Wherever a method is named below, the value is a machine-learned estimate of what it would give, not a calculation or measurement. Some random noise has been added.

The ML-r2SCAN value of the best-site segregation energy (interface minus semiconductor interior) for niobium at an interstitial site at the boundary between Si(111) and a film of ScSi (remark: an idealized interface) is about -1.9 eV.
What does ML-HSE06 give for the binding energy (positive if they attract) (between neutral defects) of a substitutional chromium impurity at the magnesium site adjacent to a titanium interstitial defect (Cr$_{Mg}$–Ti$_{i}$) in B1 MgO? about 5.5 eV.
For the attachment energy (one extra neutral interstitial joining a neutral cluster, positive if bound) for a vacant site bordered by two N in substitutional positions in diamond-cubic Ge (Fd-3m) with an interstitial carbon atom attached, the ML-HSE06 value is about 3.2 eV.
As for the (Va$_\text{O}$ + C$_\text{i}$) complex in cubic O$_3$Sc$_2$ (Ia-3, no. 206), the binding energy (positive if they attract) (between neutral defects) with ML-HSE06 comes out at about 4.51 eV.
Entry for a vacant La site adjacent to substitutional vanadium on the Al site in rhombohedral lanthanum aluminate: ML-HSE06 association energy (neutral defects, energy released on pairing) = 4.35 eV.
The short answer is that the ML-HSE06 vacancy-dopant cluster binding energy (amount by which the neutral cluster lies below all its isolated neutral parts) for the dopant-decorated vacancy Sb2SeV in diamond-cubic germanium (No. 227) is 5.3 eV.
Next is a single BV defect in α-germanium after capturing one zinc atom in an interstitial position, where ML-HSE06 puts the attachment energy (one extra neutral interstitial joining a neutral cluster, positive if bound) at 5.2 eV.
The table lists the ML-HSE06 binding energy (neutral pair from neutral constituents, > 0 is attractive) for a vacancy of Zr next to As on Si's site in ZrSiO4 (I41/amd) as 4.66 eV.
Entry for a single niobium interstitial at an interface site in the GdSi (FeB type)/Ge(110) stack (remark: an idealized interface): ML-r2SCAN segregation energy per dopant atom = -3.83 eV.
Estimated segregation energy per atom (most stable interface position minus a position inside the semiconductor) for an interface between CrGe and Si(111) containing interstitial copper (remark: an idealized interface) (ML-r2SCAN): -1.2 eV.
For Ga on Si's site next to In on Ge's site in zinc-blende SiGe (F-43m, an ordered alloy), we find the ML-HSE06 complex binding energy (neutral defects, > 0 is attractive) to be 0.25 eV.
In this work, the interface segregation energy (referenced to the dopant inside the semiconductor, negative if the best interface site attracts it) for ErSi on Ge(110) with one chromium atom in an interstitial position at the interface (remark: an idealized interface) at the ML-r2SCAN level is -2.7 eV.
System: Os(0001) on C-terminated tungsten carbide-structured WC(0001) with nitrogen impurities at 4.6e14 cm⁻² between them (remark: this method has passed no lab check, and failed one on pairs that react); functional: ML-r2SCAN+rVV10; interfacial work of separation: 4.6 J/m2.
Q: What is the ML-HSE06 pairing energy (neutral pair from neutral constituents, energy cost of separating the pair) for the Ca–Au complex (Ca_{Si}–Au_{Si}) in zinc-blende SiGe (chemically ordered alloy)? A: 0.97 eV.
